Neural-network predictions (not calculations):

compound & method & valence offset (film less substrate) [eV] \\
\hline
tetragonal Ga$_2$Te$_5$ (101) on a tetragonal PdS (001) substrate & ML-r2SCAN+rVV10 with HSE06 band edges & 0.38 \\